Mo4VTaLa21Sr3 (P3m1, no. 156)
functional: ML-r²SCAN
reflectance (550 nm): 60.7 %

Zr10Be12Nb5B18Rh15 (P6/mmm, no. 191)
functional: ML-r²SCAN
reflectance (550 nm): 52.5 %